Estimated by a model fitted to DFT

formula	functional	remark	ideal work of separation (W_sep) [J/m^2]
P42/mnm RuIn3(001) on Pnma Sr3GeO(010)	ML-predicted r2SCAN+rVV10	-	1.56
tetragonal BaSrTi2O6(110) [perovskite (100)]/tetragonal AlInAs2(001) [zincblende (100)] stack	ML-predicted r2SCAN+rVV10	-	1.25
R3m BaTiO3(11-20) on Pnma Sb2S3(100)	ML-predicted r2SCAN+rVV10	-	0.55
P4132 Nb3Al2C(100) on R-3c AlF3(01-12)	ML-predicted r2SCAN+rVV10	this method failed a lab check: work of separation	1.07
hexagonal LaZn5(10-10)/orthorhombic Zr3AlN(001) stack	ML-predicted r2SCAN+rVV10	-	2.75
cubic CoSi(110)/cubic PdCu3(110) stack	ML-predicted r2SCAN+rVV10	-	3.38
orthorhombic ZrTe5(010)/hexagonal NiAs(10-11) stack	ML-predicted r2SCAN+rVV10	-	0.74
fcc Co(111)/tetragonal WSi2(001) stack	ML-predicted r2SCAN+rVV10	-	4.09
monoclinic TaTe2(20-1)/trigonal CaSb2O6(10-11) stack	ML-predicted r2SCAN+rVV10	this method failed a lab check: work of separation	0.32
rhombohedral MoB2(10-14)/cubic Cu3TaS4(100) stack	ML-predicted r2SCAN+rVV10	this method failed a lab check: work of separation	1.34
P6/mmm TiB2(0001) on Immm Rb2PtS2(001)	ML-predicted r2SCAN+rVV10	this method failed a lab check: work of separation	0.74
cementite-type Cr3C(001)/orthorhombic MgSiN2(100) stack	ML-predicted r2SCAN+rVV10	this method failed a lab check: work of separation	3.85
cubic BaNbO3(111)/tetragonal MnF2(101) stack	ML-predicted r2SCAN+rVV10	this method failed a lab check: work of separation	2.03
hexagonal Be(10-10)/AlB2-type YSi2(10-10) stack	ML-predicted r2SCAN+rVV10	-	2.08
TiSi2(111) (Fddd)/hexagonal Ti(0001) stack	ML-predicted r2SCAN+rVV10	-	3.88
orthorhombic InGaN2(110) [wurtzite (10-10)]/trigonal SrMg2As2(10-11) stack	ML-predicted r2SCAN+rVV10	-	1.29